Estimates, from a fitted model

# ML-estimated linear thermal expansion coefficient [10⁻⁶/K]; ML-estimated Debye temperature θ_D [kelvin]
Mg2AsClO4 | 12.1 459
VH5 | 25.7 457
Li0.3Mg0.7 (space group Im-3m, cubic) | 37.5 398
Mo0.98W0.02 | 5.2 453
Al0.92Pt0.08 | 16.5 438
Fe2SO6 | 9.1 484
CuSeO4 | 12.8 341
AgAs2 | 15.5 215
NaGdW2O8 | 11.8 326
Y6Ni2.54Al0.46 | 14.0 230
TbBrO | 17.3 239
Fe0.64Ir0.36 | 8.3 344
Tm4Mn6Cd2Si3Ge4 | 13.3 326
YTiInGe | 13.0 303
CaBa2N2 | 14.5 217
Ta0.036Fe2C0.159N0.6849 | 16.5 443
Na0.75Co0.2Ni0.8O2 | 14.2 401
Ba0.7Sr0.3LiF2.8O0.1 | 26.9 399
LiCr(WO4)2 | 10.9 436
CeAgGe2 | 15.0 263
Zn0.95Ag0.05 | 24.1 312
Cu13Sn14 | 17.0 255
Cs3ErBr6 | 35.8 118
SrSi2S | 10.2 368